Compound; Space group; System; Method; Result
CaCu4Ga8; I4/mmm, no. 139; (100) facet; ML-RPBE; adsorption energy of atomic hydrogen at the GGA-RPBE level -0.1 eV
La3AlSi2; Pnma, no. 62; (100) facet; an ML model of the study of adsorption in HSE06+D4 (starting from r2SCAN's structures); energy of adsorption of hydrogen from D4-corrected HSE06 -1.0 eV
ScZrTa2C4; I4/mmm, no. 139; (100) facet; an ML model of the study of adsorption in HSE06+D4 (starting from r2SCAN's structures); adsorption energy E_ads of CO calculated using HSE06 with the D4 dispersion correction -1.3 eV
BaTl2SiS4; I222, no. 23; (010) facet; an ML model of the study of adsorption in HSE06 (starting from r2SCAN's structures); DFT-HSE06 adsorption energy of atomic hydrogen 1.4 eV
Sr3InO; C2/c, no. 15; (001) facet; ML-r2SCAN; E_ads of NH3 (r2SCAN) -0.8 eV
Mg14TiGa3Fe5Co; P3m1, no. 156; (11-20) facet; an ML model of the study of adsorption in HSE06+D4 (starting from r2SCAN's structures); energy of adsorption of oxygen from D4-corrected HSE06 -2.2 eV
Cu2AgPt2; Immm; (112) surface; ML-RPBE; adsorption energy of atomic hydrogen at the GGA-RPBE level -0.3 eV
SrHg2As2; P-3m1, no. 164; (0001) facet; ML-BEEF-vdW, on RPBE's structures; ΔE_CO* (BEEF-vdW) -0.1 eV
Mn3Al2WCN4; P4/mmm, no. 123; (110) facet; ML-RPBE; adsorption energy of atomic carbon at the GGA-RPBE level 2.4 eV
OsGa2Zn; P4/mmm, no. 123; (102) facet; ML-RPBE; adsorption energy of atomic nitrogen at the GGA-RPBE level 0.3 eV
Rh2BeSi; Fm-3m, no. 225; (100) facet; an ML model of the study of adsorption in HSE06 (starting from r2SCAN's structures); DFT-HSE06 adsorption energy of atomic oxygen -0.4 eV
GeIrO4; Pmma, no. 51; (001) facet; ML-BEEF-vdW, on RPBE's structures; energy of adsorption E_ad of hydrogen at the BEEF-vdW level -0.8 eV